ML-r2SCAN+rVV10 predicts that a-Ge21As46Te33 (at.%) (remark: a learned potential made the glass) has a mass density of 5.2 g cm⁻³.

ML-r²SCAN predicts that B20Ta40Ti40 metallic glass (remark: a learned potential made the glass) has a mass density of 10.1 g cm⁻³.